Estimates for ideal, clean interfaces

According to ML-predicted r2SCAN+rVV10, I222 Ag2BaSnSe4(001) on I41/a SrMoO4(112) has a separation work of 0.7 J/m2.
At the ML-predicted r2SCAN+rVV10 level, Zn(0001) on O-ended PdCoO2(0001) (delafossite structure) (remark: this method has passed no lab check, and failed one on pairs that react) shows an ideal work of separation (W_sep) of 2.9 J/m2.